Estimates, from a fitted model

# ML-estimated shear modulus [GPa]; ML-estimated temperature of fusion [K]; ML-estimated room-temperature thermal conductivity [W/(cm K)]; ML-estimated bulk modulus [GPa]; ML-estimated formation energy [eV/atom]
Fe2IrO4 | 59 1646 0.071 188 -1.34
In4Bi2Al9 | 21 656 0.154 55 0.04
Ag3Ca3GaP4 | 39 1387 0.0158 68 -0.74
KNbSiS5 | 16 1138 0.0121 25.4 -1.11
TaSb [Fm-3m] | 61 1922 0.121 133 -0.15
Na3GaF6 | 26 1162 0.0299 47.9 -3.06
Hg3H4W2O11 | 18 753 0.0123 57 -1.30
CuH2 | 28 599 0.059 60 0.13
HfOFe [P63/mmc] | 100 2133 0.085 195 -1.73
Mg2Si0.79Sb0.006Sn0.2Te0.004 | 44 1288 0.0392 52 -0.24
Cu2Ga0.02Ge0.98Se3 | 23 976 0.0165 51 -0.30
NdB12 | 190 2387 0.73 214 -0.30
PF3 | 3.7 184 0.0172 5.1 -2.43
TbCr2Cl20 | 4.5 330 0.0096 9.1 -0.99
GdCdNi4 | 55 1499 0.207 132 -0.32
Ti2AlC0.42N0.58 | 120 2345 0.298 159 -1.02